formula & symmetry & method & result \\
\hline
PtAu$_{4}$Zn$_{5}$ & P1, no. 1 & ML-r2SCAN meta-GGA & shear modulus μ 28.8 GPa \\
TaHf2VSe8 & R3m & ML-r2SCAN+rVV10 & estimated band-gap energy 0.00 eV \\